A Cl_i center in LiCl·H2O (Cmcm, no. 63) was studied in ML-r2SCAN with HSE06 band edges (remark: further charges may be stable), where its (+1/0) donor level above the valence band equals 2.31 eV. Within ML-r2SCAN+rVV10, C22H18N4O2S2 (P-1, no. 2) is found to have a predicted Eg of 2.32 eV. Within ML-r2SCAN, quasi-harmonic to first order, Cu3PtSr4 (Pmm2, no. 25) is found to have a mean linear thermal expansion coefficient at room temperature from r2SCAN of 16.7 ppm/K. Within ML-r2SCAN+rVV10 with HSE06 band edges, the body-centered cubic niobium(110)/cubic SiGe(110) interface (remark: this method failed a lab check) is found to have a Schottky barrier Φn of 0.64 eV. 1L MoSi2N4/zinc(0001) was studied in ML-r2SCAN+rVV10 with HSE06 band edges (remark: this method failed a lab check), where its Schottky barrier Φn equals 0.35 eV. Within ML-r2SCAN+rVV10, SiLaTeOx glass (Si:La:Te = 37:32:31) (remark: a learned potential made the glass) is found to have a ΔEf of -2.64 eV/atom. Within ML-r2SCAN, Na3GaO4 (P-1, no. 2) is found to have a predicted Eg of 3.00 eV. the interface between cobalt aluminide (110) and aluminum phosphate (10−12) was studied in ML-r2SCAN+rVV10 (remark: this method failed a lab check), where its interface separation energy equals 0.66 J m⁻². Within ML-r2SCAN, Sn2CuScMg (Pmmm, no. 47) is found to have a plasma energy of 4.85 eV. Within ML-r2SCANh, GaTlLi2O4 (I-42m, no. 121) is found to have an optical permittivity ε_opt of 3.88. Within ML-r2SCAN with HSE06's shift, Sn–Se glass (16 at.% Sn and 84 at.% Se) (remark: a learned potential made the glass; this method failed a lab check) is found to have a predicted Eg (Tauc) of 1.31 eV. GaCoSi2Ag2Se8 (P1, no. 1) was studied in ML-HSE06, where its predicted Eg equals 1.13 eV.